ML estimates for real and hypothetical materials (not simulated directly).

[ML-r2SCAN with HSE06's shift] amorphous Si86Te10Al4 oxide (remark: a learned potential made the glass; this method failed a lab check): estimated Tauc bandgap E_g = 5.1 eV
[ML-r2SCAN with HSE06's shift] amorphous Si94La6 oxynitride with 48% N (remark: a learned potential made the glass; this method failed a lab check): estimated Tauc bandgap E_g = 5.1 eV
[ML-r2SCAN with HSE06's shift] amorphous Sr28.2Si10.6Al2.6Ca2.6O55.9 (remark: a learned potential made the glass; this method failed a lab check): estimated Tauc bandgap E_g = 4.9 eV
[ML-r2SCAN with HSE06's shift] amorphous Ge27Te39Si34 (remark: a learned potential made the glass; this method failed a lab check): estimated Tauc bandgap E_g = 0.7 eV
[ML-r2SCAN with HSE06's shift] amorphous Ti47Al45Co8 oxide (remark: a learned potential made the glass; this method failed a lab check): estimated Tauc bandgap E_g = 4.1 eV
[ML-r2SCAN with HSE06's shift] amorphous Ni65La35 oxide (remark: a learned potential made the glass; this method failed a lab check): estimated Tauc bandgap E_g = 4.0 eV
[ML-r2SCAN with HSE06's shift] amorphous Hf74Si26 oxynitride with 22% N (remark: a learned potential made the glass; this method failed a lab check): estimated Tauc bandgap E_g = 4.2 eV
[ML-r2SCAN with HSE06's shift] amorphous Si45S44Te11 (remark: a learned potential made the glass; this method failed a lab check): estimated Tauc bandgap E_g = 2.1 eV
[ML-r2SCAN with HSE06's shift] amorphous Ni62B38 oxide (remark: a learned potential made the glass; this method failed a lab check): estimated Tauc bandgap E_g = 4.5 eV
[ML-r2SCAN with HSE06's shift] amorphous lutetium-germanium-selenium (53 at.% Lu, 28 at.% Ge and 19 at.% Se) (remark: a learned potential made the glass; this method failed a lab check): estimated Tauc bandgap E_g = 2.2 eV
[ML-r2SCAN with HSE06's shift] amorphous Si28.1Ca13.2Y2.6O21.3N34.7 (remark: a learned potential made the glass; this method failed a lab check): estimated Tauc bandgap E_g = 4.6 eV
[ML-r2SCAN with HSE06's shift] amorphous (Te0.47Zr0.4Si0.13)O2 (remark: a learned potential made the glass; this method failed a lab check): estimated Tauc bandgap E_g = 4.0 eV